Estimated by a model fitted to DFT

- Ru(0001) coating on Ti-terminated Ti$_5$Si$_3$(10$\bar{1}$1): estimated r²SCAN+rVV10 (remark: this method has passed no lab check, and failed one on pairs that react) work of separation 4.86 J/m²
- cubic YB$_{12}$(100)/cubic Sr$_3$SnO(110) stack: estimated r²SCAN+rVV10 work of separation 1.29 J/m²
- cubic LiBr(100)/rhombohedral RbSmS$_2$(11$\bar{2}$0) stack: estimated r²SCAN+rVV10 work of separation 0.41 J/m²
- AgMg(110) coating on W$_2$C(101): estimated r²SCAN+rVV10 (remark: this method has passed no lab check, and failed one on pairs that react) work of separation 2.59 J/m²
- hexagonal Sr(10$\bar{1}$0)/monoclinic Ir$_4$Si$_5$(001) stack: estimated r²SCAN+rVV10 work of separation 2.22 J/m²
- cubic PtAl(111)/trigonal La$_2$O$_3$(0001) stack: estimated r²SCAN+rVV10 (remark: this method failed a lab check: work of separation) work of separation 1.68 J/m²
- orthorhombic NiSi(111)/orthorhombic RbO(011) stack: estimated r²SCAN+rVV10 (remark: this method failed a lab check: work of separation) work of separation 0.59 J/m²
- cubic Rh(110)/hexagonal ZrNi$_3$(10$\bar{1}$1) stack: estimated r²SCAN+rVV10 work of separation 5.26 J/m²
- rhombohedral PdCoO$_2$(0001)/cubic SmRh(111) stack: estimated r²SCAN+rVV10 work of separation 4.63 J/m²
- cubic ZrRh$_3$(110)/tetragonal ZrAl$_3$(001) stack: estimated r²SCAN+rVV10 work of separation 5.39 J/m²
- tetragonal La$_2$Pd$_2$O$_5$(100)/hexagonal ScAl$_3$C$_3$(0001) stack: estimated r²SCAN+rVV10 work of separation 2.22 J/m²
- rhombohedral Ga$_2$O$_3$(01$\bar{1}$2)/cubic BeSe(100) stack: estimated r²SCAN+rVV10 work of separation 1.96 J/m²
- tetragonal Nb$_5$Ge$_3$(101)/hexagonal InGaO$_3$(0001) stack: estimated r²SCAN+rVV10 (remark: this method failed a lab check: work of separation) work of separation 2.77 J/m²
- cubic Ba$_3$SnO(100)/cubic YAg(100) stack: estimated r²SCAN+rVV10 work of separation 1.53 J/m²
- orthorhombic GeSe(001)/orthorhombic Rb$_2$PtS$_2$(001) stack: estimated r²SCAN+rVV10 work of separation 0.36 J/m²
- P63/mmc Cr2AlC(10-10) on Pmn21 TaIrTe4(001): estimated r²SCAN+rVV10 work of separation 0.8 J/m²
- hexagonal Ti$_3$Al(10$\bar{1}$0)/cubic Pt(100) stack: estimated r²SCAN+rVV10 work of separation 6.34 J/m²
- hexagonal NbAu$_2$(11$\bar{2}$0)/orthorhombic YGe$_3$(010) stack: estimated r²SCAN+rVV10 work of separation 3.45 J/m²
- hexagonal CdS(0001)A/cubic Na$_2$S(111) stack: estimated r²SCAN+rVV10 work of separation 0.55 J/m²
- rhombohedral NdAlO$_3$(0001)/rhombohedral Cs$_2$O(0001) stack: estimated r²SCAN+rVV10 work of separation 0.58 J/m²
- cubic Al(100)/rhombohedral RbLuS$_2$(0001) stack: estimated r²SCAN+rVV10 (remark: this method failed a lab check: work of separation) work of separation 0.29 J/m²
- Immm Na2PtO2(010) on Fm-3m NaBr(100): estimated r²SCAN+rVV10 work of separation 0.56 J/m²
- Fm-3m Pt(111) on R-3m Sr3V2O8(01-12): estimated r²SCAN+rVV10 (remark: this method failed a lab check: work of separation) work of separation 0.94 J/m²
- cubic ScAs(100)/cubic PbS(100) stack: estimated r²SCAN+rVV10 (remark: this method failed a lab check: work of separation) work of separation 0.53 J/m²
- trigonal Ta$_2$N(10$\bar{1}$0)/orthorhombic WP$_2$(010) stack: estimated r²SCAN+rVV10 work of separation 3.04 J/m²
- cubic NiMnSb(100)/cubic ZnSe(100) stack: estimated r²SCAN+rVV10 (remark: this method failed a lab check: work of separation) work of separation 1.66 J/m²
- cubic GaP(110)/HfO$_2$(010) [Pbca] stack: estimated r²SCAN+rVV10 work of separation 1.43 J/m²
- tetragonal CuBS$_2$(101)/tetragonal ZrO$_2$(100) stack: estimated r²SCAN+rVV10 work of separation 1.11 J/m²
- cubic Ag(100)/cubic Pr$_2$O$_3$(100) stack: estimated r²SCAN+rVV10 (remark: this method failed a lab check: work of separation) work of separation 0.91 J/m²
- tetragonal Pd$_4$S(100)/cubic GaN(110) stack: estimated r²SCAN+rVV10 (remark: this method failed a lab check: work of separation) work of separation 2.29 J/m²
- rhombohedral Sb(0001)/rhombohedral Sb$_2$Te$_2$Se(0001) stack: estimated r²SCAN+rVV10 (remark: this method failed a lab check: work of separation) work of separation 0.38 J/m²
- tetragonal Zr$_9$S$_2$(101)/trigonal SiO$_2$(10$\bar{1}$0) stack: estimated r²SCAN+rVV10 (remark: this method failed a lab check: work of separation) work of separation 3.26 J/m²